Surrogate-model predictions for known or invented materials.

With ML-DFT (r2SCAN), we obtain for BiB3S6 (space group P-1) (remark: without LO-TO splitting) a highest Γ-point phonon frequency of 956 cm^-1. With ML-DFT (r2SCAN), we obtain for the a-SiO₂/a-HfO₂ interface with B–Lu oxide interlayer (cation ratio 75:25) (remark: a learned potential made the glass; this method failed a lab check; the HfO2 is largely crystalline) a change in threshold voltage of -0.185 V. With ML-DFT (r2SCAN), we obtain for the SiGe(110)–TaSi₂ interface an interfacial energy per unit area (γ_int) of 1.62 J/m². With ML-hybrid DFT (HSE06), we obtain for the (100) facet of CuCrP₂Se₆ (space group #13) (from the bulk band edges) an ionization potential of 5.93 eV. With ML-DFT (r2SCAN), we obtain for Ba₂Sb₃ (space group #127) a B_0 of 33.4 GPa. With ML-DFT (r2SCAN), we obtain for LaHg3 (space group P63/mmc) a Drude plasma frequency of 4.54 eV. Calculations on YPtCrO₆ (space group #163) with ML-DFT (r2SCAN) yield a shear modulus of 64 GPa. With ML-DFT (r2SCAN), we obtain for Ni4B3 on AlN(10-10) an interfacial energy per unit area (γ_int) of 2.17 J/m². Calculations on Pt(001) deposited on fluorite-type PbF₂(111) with ML-r2SCAN+rVV10 with HSE06 band edges yield an n-type SBH of 3.21 eV. With ML-r2SCAN and r2SCAN+rVV10, we obtain for ordered Mg₀.₇₅Zn₀.₂₅Te (space group #5) an ε_∞ of 5.61. Calculations on Pt₃Si₄ (space group #12) with ML-DFT (r2SCAN) yield a B_0 of 175 GPa. With ML-RPBE, we obtain for the (010) surface of Yb5Zn4Pt6Rh (space group Pmn21) a RPBE adsorption energy of O of -0.49 eV. With ML-r2SCAN+rVV10 with HSE06 band edges, we obtain for P63/mmc MoSe2(0001) on P42/nmc HfO2(001) a valence band lineup (film measured from the substrate) of 3.57 eV. With ML-DFT (r2SCAN), we obtain for a dilute Pt dopant in Ir (space group #225) an E_sol relative to the pure solute element of 0.26 eV. Calculations on the Mo–Y antisite pair in Y₂MoO₆ (space group #176) (charge: 0) with ML-DFT (r2SCAN) yield a ΔE for site exchange of a nearby atom pair of 3.02 eV. With ML-r2SCAN+rVV10, we obtain for the 1L-ZrNCl/Ag(111) interface an ideal work of separation (unrelaxed) of 0.42 J/m².